Properties predicted by machine learning for materials that may not exist (not simulated directly).

Within an ML model of the study of adsorption in HSE06 (starting from r2SCAN+rVV10's structures), the (0001) surface of LaAlSi2 (space group P-6m2) is found to have an adsorption energy of H by HSE06 of -0.4 eV.

Se2Te2TiV (space group #194) was studied in ML-r2SCAN meta-GGA (remark: without LO-TO splitting), where its top optical phonon equals 320 cm-1.

a Bi3ClSe4(111) slab (space group #12) was studied in ML-r2SCAN+rVV10, where its surface energy equals 0.3 J/m2.

Ag vacancy in AgLiGa2S4 (space group I-4) (in the growth that favours it most) was studied in ML-r2SCAN with HSE06 band edges (remark: further charges may be stable), where its formation energy with Fermi level in mid gap equals 0.0 eV.

Al2MgSe6Si (space group #2) was studied in ML-r2SCAN meta-GGA, where its energy of formation equals -0.9 eV/atom.

Ca2O9Sr2Ta2 (space group #15) was studied in ML-r2SCAN+U (remark: without LO-TO splitting), where its top optical phonon equals 833 cm-1.

Within ML-r2SCAN meta-GGA, Cu10O26P6Zn (space group #2) is found to have an energy of formation of -1.6 eV/atom.

Within ML-HSE06 hybrid DFT, CdLaRbS3 (space group #14) is found to have an estimated band gap of 3.5 eV.

Within ML-r2SCAN meta-GGA, Be3Co on amorphous SiO2 (remark: a learned potential made the glass) is found to have a unrelaxed work of separation of 2.0 J/m².

Within ML-r2SCAN meta-GGA, a neutral vacant N site in BaInN5Nb2 (space group #194) (N-rich) is found to have a defect formation energy of 0.3 eV.

Within ML-r2SCAN with HSE06 band edges, a vacant O site in O2Si (space group #60) (in the growth that favours it most) (remark: further charges may be stable) is found to have a formation energy with Fermi level in mid gap of 2.1 eV.

Within ML-HSE06 hybrid DFT, the (20-1) surface of K5ZnGe3Se7 (space group C2) (from the bulk band edges) is found to have an ionization energy of 4.6 eV.

Within an ML model of the study of adsorption in HSE06 (starting from r2SCAN's structures), a Na2Se4SnZn(100) slab (space group #82) is found to have an adsorption energy of O by HSE06 of 1.7 eV.

Within ML-r2SCAN meta-GGA, a neutral vacant O site in CrHfO3 (space group #12) (O-rich) is found to have a defect formation energy of 5.6 eV.

Al2Cs3Te6Y (space group #12) was studied in ML-r2SCAN+rVV10, where its energy of formation equals -1.2 eV/atom.

Within ML-r2SCAN+rVV10, amorphous Hf86Lu14 oxynitride with 27% N (remark: a learned potential made the glass) is found to have a density of 9.8 g/cm³.

Within ML-r2SCAN+rVV10 with HSE06 band edges, a TiO2 (100) [P4_2/mnm]/TmNiSb (110) stack (remark: 4f levels left out) is found to have a valence offset (film less substrate) of -3.0 eV.

Si (110) covered by Ca2SnO4 (101) was studied in ML-r2SCAN+rVV10 (remark: this method failed a lab check), where its work of separation equals 1.7 J/m².

A P self-interstitial in MgP2Sn (space group #122) (in the growth that favours it most) was studied in ML-r2SCAN with HSE06 band edges (remark: further charges may be stable), where its formation energy with Fermi level in mid gap equals 2.5 eV.

The P_Ge–Ge_P double antisite in CdGeP2 (space group #122) (charge: 0) was studied in ML-r2SCAN+rVV10, where its energy to exchange two nearby atoms equals 1.2 eV.

Within ML-HSE06 hybrid DFT, B2S2Se2Sr (space group #215) is found to have an estimated band gap of 3.1 eV.

Within ML-r2SCAN+rVV10, a Hf2Hg(100) slab (space group #98) is found to have a work function of 3.9 eV.

a Rh (111)/N-terminated Ta2N (11−21) (ε-Fe2N structure) stack was studied in ML-r2SCAN+rVV10 (remark: this method failed a lab check), where its work of separation equals 3.4 J/m².

MoSSe monolayer (S side down) contacted by Au (111) was studied in ML-r2SCAN+rVV10, where its unrelaxed work of separation equals 0.6 J/m².

Within ML-r2SCAN meta-GGA, As3KSi8 (space group #11) is found to have a shear modulus of 24 GPa.

Within an ML model of a learned potential, amorphous La47Mg41Sb12 oxide is found to have a density of 5.0 g/cm³.

a GaP (110)/cubic C (100) stack was studied in ML-r2SCAN+rVV10 with HSE06 band edges, where its valence offset (film less substrate) equals -0.1 eV.

Ge2LaTaV (space group #119) was studied in ML-r2SCAN meta-GGA, where its estimated band gap equals 0.0 eV.

Within ML-r2SCAN+rVV10 with HSE06 band edges, a Cu3TaS4 (110)/LaAsTe (001) stack is found to have a valence offset (film less substrate) of -1.3 eV.

Within ML-r2SCAN+rVV10 with HSE06 band edges, a BaSe (100)/ThO2 (111) stack is found to have a valence offset (film less substrate) of 1.9 eV.

Cu12Mo2P3Sr (space group #167) was studied in ML-r2SCAN meta-GGA, where its energy of formation equals -0.1 eV/atom.

Rb2Ba2NpO6 (space group C2/m) was studied in ML-r2SCAN meta-GGA (remark: without LO-TO splitting), where its top optical phonon equals 601 cm-1.